Surrogate-model predictions

compound, symmetry, case, theory, result
BN, F-43m, "+2 state of the interstitial Be atom, zinc-blende", ML-estimated r2SCAN, migration barrier 1.62 eV
rock-salt MgO, -, Mg-site Cu with an adjacent Mg vacancy in charge state -1, ML-estimated r2SCAN, activation energy for migration 2.29 eV
orthorhombic Si2N2O, -, N_O substitution paired with a Nb_Si substitution, ML-estimated HSE06, charge-neutral pair binding energy 2.66 eV
monoclinic HfO2, P21/c, complex of Be substituting for Hf and a Co_i interstitial, ML-estimated HSE06, binding energy associated with Be_Hf(-1) + Co_i(+2) → Be_Hf–Co_i(+1) 3.02 eV
4H-SiC, P63mc, Al_Si-F_i complex, estimated HSE06, binding energy for Al_Si(-1) + F_i(+1) → Al_Si–F_i(0) 1.04 eV
silicon, -, nearest-neighbour configuration of the Bi-on-Si substitution and a single Li interstitial, estimated HSE06, binding energy (positive if they attract) (Fermi level at the valence band's top) -0.36 eV
C, Fd-3m, single Li interstitial next to O at an interstitial site, ML-estimated HSE06, binding energy (positive if they attract) (Fermi level at the conduction band's bottom) 3.3 eV
cubic BAs, F-43m, Al on B's site next to Se on As's site, ML-estimated HSE06, binding energy for all-neutral constituents 0.29 eV